# Learned estimates of DFT results for real and hypothetical materials (not first-principles results)

[ML-DFT-r2SCAN] LaMg2TaO6 (space group #4), at 300 kelvin: k_L (no isotope scattering) = 3.01 W/m·K
[ML-DFT-r2SCAN] LiRa2ReO6 (space group #225), at 300 kelvin: k_L (no isotope scattering) = 2.75 W/m·K
[ML-DFT-r2SCAN] Na6Al7O16 (space group I-43d), at 300 K: k_L (no isotope scattering) = 2.93 W/m·K
[ML-DFT-r2SCAN] ordered Ga0.75Sc0.25N (space group #8): lattice contribution to the thermal conductivity at 300 K (directional average, single isotope per element, r2SCAN + BTE) = 73 W/m·K